Surrogate-model predictions

cubic diamond (carbon), phosphorus–nitrogen complex (P(C)–N(i)) by surrogate HSE06 hybrid DFT → Eb for P(C) (q = +1) + N(i) (q = -1) ⇌ (P(C)-N(i)) (q = 0) (energy released on pairing) 1.84 eV
zincite (zinc oxide), germanium–lithium complex (Ge(Zn)–Li(Zn)) by ML-HSE06 hybrid DFT → Eb for neutral pair from neutral constituents (energy released on pairing) 3.28 eV
monoclinic HfO2 (P21/c), K on Hf's site next to Nb on Hf's site by ML-estimated HSE06 hybrid DFT (remark: shallow levels aren't counted) → (2−/0) transition level above the valence band 1.58 eV
wurtzite AlN (P63mc), C on Al's site next to Ge on Al's site by ML-estimated HSE06 hybrid DFT (remark: shallow levels aren't counted) → (1+/2+) double donor level above the valence band 3.46 eV